Estimates, from a fitted model

For each compound: ML-estimated elastic stiffness c_44 [GPa]; ML-estimated highest phonon frequency ω_max [meV]; ML-estimated bulk modulus [GPa]; ML-estimated formation energy [eV/atom]
Mg0.5Fe0.5CO3, 45.0 181 117 -1.9
BaKF3, 15.2 37.6 40.1 -3.7
Er3Lu4P3O18, 64 135 149 -3.6
PbMg0.47Nb0.53O3, 72 99.7 115 -2.2
Cr0.885Pt0.115, 94 39.6 205 0.00
CePt3, 47.5 21.2 171 -0.9
Lu2Zr2O7, 93 99.3 171 -3.8
Sr3Ga2I3F9, 14.6 68.5 36.9 -3.1
LaTe1.8915Se0.0585, 27.1 19.7 60 -1.5
Fe0.705Ca0.235O, 56 68.3 143 -1.9
Na6DyCl9, 10.6 32.0 21.6 -2.2
Zr0.8Cr0.2O0.91, 93 69.7 185 -2.7
Nb5AlC2, 127 77.2 199 -0.56
TiSi0.8B1.17, 170 91.8 185 -0.79
CsCdH3 [#221], 13.4 138 18.4 -0.16
Ca2O4Pt [#122], 60 80.6 139 -2.3
Fe0.51Ti0.49 [Fm-3m], 93 33.3 184 -0.25
Ba2.43Be0.4653Zn0.0047Ca0.12Al1.98Si3O12, 52 134 107 -3.4
RbAs13, 13.3 36.9 23.5 -0.07
Mo3Sb5.4S1.6, 72 43.3 118 -0.29
CrMnNi, 106 36.7 133 -0.12
HfCo2C, 105 69.0 224 -0.49
ScNiSi5, 70 53.1 118 -0.41
Fe0.46Ni0.54, 119 34.6 175 -0.06
KMgCl3, 12.6 41.2 29.3 -2.3
Tl4BiTe3 [#140], 14.7 15.9 27.2 -0.28
LiCo0.98Ca0.02O2, 75 75.5 162 -1.8
PbMg0.6Nb0.4O3, 68 93.3 109 -2.1